ML estimates for known or invented materials

Crystal  Functional  Remark  Interfacial work of separation [J/m2]
Fm-3m NaCl (100) deposited on Fm-3m Xe (111), fit 2  ML-r2SCAN+rVV10  this method failed a lab check  0.1
P6<sub>3</sub>/m Ca<sub>5</sub>P<sub>3</sub>O<sub>12</sub>F (11-20) deposited on Fm-3m KCl (100)  ML-r2SCAN+rVV10  this method failed a lab check  0.5
Pmc2<sub>1</sub> AlGaN<sub>2</sub> (010) [wurtzite (10-10)] deposited on P-42<sub>1</sub>m BaTe<sub>3</sub> (001)  ML-r2SCAN+rVV10  this method failed a lab check  0.8
R3m InGaZnO<sub>4</sub> (11-20) deposited on P6<sub>3</sub>mc InN (0001)B, fit 2  ML-r2SCAN+rVV10  this method failed a lab check  1.9
Fm-3m MgO (100) deposited on P4<sub>2</sub>/mnm SnO<sub>2</sub> (100), fit 2  ML-r2SCAN+rVV10  this method failed a lab check  1.0
Fm-3m PbSe (111) deposited on Pnnm InS (010)  ML-r2SCAN+rVV10  this method failed a lab check  0.3
P-43m Cu<sub>3</sub>NbS<sub>4</sub> (110) deposited on Fm-3m HfO<sub>2</sub> (110)  ML-r2SCAN+rVV10  this method failed a lab check  1.1
I4/mcm Co2B(101) on Ia-3 Mg3P2(110)  ML-r2SCAN+rVV10  this method failed a lab check  2.3
P2<sub>1</sub>/m HfSe<sub>3</sub> (001) deposited on P-43n Ag<sub>3</sub>PO<sub>4</sub> (110)  ML-r2SCAN+rVV10  this method failed a lab check  0.5
I4<sub>1</sub>md NbP (001) deposited on Fm-3m KCl (100)  ML-r2SCAN+rVV10  this method failed a lab check  0.5
Fd-3m LaRh<sub>2</sub> (100) deposited on P4/mmm PdHg (111)  ML-r2SCAN+rVV10  this method failed a lab check  2.8
lanthanum chromite (100) grown on yttrium fluoride (010)  ML-r2SCAN+rVV10  this method failed a lab check  1.5
P31c Si<sub>3</sub>N<sub>4</sub> (10-10) deposited on Amm2 BaTiO<sub>3</sub> (100)  ML-r2SCAN+rVV10  this method failed a lab check  2.5
Cmcm BaPdS2(110) on C2/c BiVO4(11-1)  ML-r2SCAN+rVV10  this method failed a lab check  0.7
F-43m CdTe (100) deposited on P6<sub>3</sub>mc ZnO (0001)A, fit 2  ML-r2SCAN+rVV10  this method failed a lab check  1.5
Fm-3m VN (100) deposited on F-43m ZnS (110)  ML-r2SCAN+rVV10  this method failed a lab check  0.6
Pm-3m NiAl(111) on Fd-3m MgAl2O4(111)  ML-r2SCAN+rVV10  this method failed a lab check  3.1
I4<sub>1</sub>/amd Mo<sub>2</sub>N (001) deposited on P6<sub>3</sub>mc GaN (10-10), fit 2  ML-r2SCAN+rVV10  this method failed a lab check  2.4
Cmcm TiSi2(001) on P63/m Si3N4(10-10)  ML-r2SCAN+rVV10  this method failed a lab check  2.4
F-43m AlP (111)A deposited on R-3m CuRhO<sub>2</sub> (01-12)  ML-r2SCAN+rVV10  this method failed a lab check  2.2
I4/mcm Mo<sub>2</sub>B (001) deposited on Fddd Sc<sub>2</sub>Te<sub>3</sub> (001)  ML-r2SCAN+rVV10  this method failed a lab check  2.1
P4<sub>1</sub>32 Ta<sub>3</sub>Al<sub>2</sub>C (110) deposited on Fm-3m Cu (100)  ML-r2SCAN+rVV10  this method failed a lab check  3.6
Pm-3m LaCd (111) deposited on F-43m SiGe (110), fit 2  ML-r2SCAN+rVV10  this method failed a lab check  2.5
I-42d CuGaS2(110) on F-43m BeSe(110)  ML-r2SCAN+rVV10  this method failed a lab check  1.1
P4/nmm SnO (001) deposited on C2/c YNbO<sub>4</sub> (010)  ML-r2SCAN+rVV10  this method failed a lab check  0.4
P6<sub>3</sub>/mmc Ti<sub>2</sub>GaN (0001) deposited on Pm-3m Cu<sub>3</sub>Au (111)  ML-r2SCAN+rVV10  this method failed a lab check  4.3
Fm-3m LaSb (100) deposited on I-42d MgGeAs<sub>2</sub> (110)  ML-r2SCAN+rVV10  this method failed a lab check  0.7
Im-3m Ta(110) on Cmc21 Si2N2O(100)  ML-r2SCAN+rVV10  this method failed a lab check  3.7
Fm-3m Au(111) on Fm-3m LiF(100)  ML-r2SCAN+rVV10  this method failed a lab check  0.4
P63/mmc Pt2B(0001) on Fm-3m SrF2(111)  ML-r2SCAN+rVV10  this method failed a lab check  0.6
Fm-3m LiF(100) on Pbcn Rh2S3(100)  ML-r2SCAN+rVV10  this method failed a lab check  0.4
Fm-3m NaF (100) deposited on Amm2 BaTiO<sub>3</sub> (100)  ML-r2SCAN+rVV10  this method failed a lab check  1.0